Every entry in this file is a machine-learned estimate of what the listed functional would return, not a calculated or measured result. Some random noise has been added.

For a Ga–S defect pair ($\mathrm{Ga_{Ge}}$–$\mathrm{S_{Si}}$) in zinc-blende Si$_{0.5}$Ge$_{0.5}$ (No. 216, ordered alloy structure), we find the ML-predicted HSE06 hybrid DFT complex binding energy for neutral pair from neutral constituents (> 0 is attractive) to be 1.64 eV.
Result for the complex formed when an interstitial O atom joins a vacancy with four Mg on neighbouring lattice sites in Ge (germanium) (remark: all defects neutral), ML-predicted HSE06 hybrid DFT level, interstitial-to-cluster binding energy: 5.4 eV.
Going by ML-predicted HSE06 hybrid DFT, the E_b for neutral pair from neutral constituents (positive means attraction) for a H–Fe defect pair (H_Si–Feᵢ) in zincblende SiGe (F4̄3m, an ordered alloy) should be 2.6 eV.
The total vacancy-dopant binding energy obtained with ML-predicted HSE06 hybrid DFT for a vacant site bordered by two In and two Ge in substitutional positions in Si (remark: all defects neutral) is 4.4 eV.
With ML-predicted HSE06 hybrid DFT, the binding energy (positive if they attract) (between neutral defects) for the (P_Ge–La_Ge) defect complex in Ge is 1.91 eV.
For Cr on Ge's site next to vanadium on Si's site in zinc-blende SiGe (F-43m, an ordered alloy), the ML-predicted HSE06 hybrid DFT binding energy (positive if they attract) (between neutral defects) is 2.8 eV.
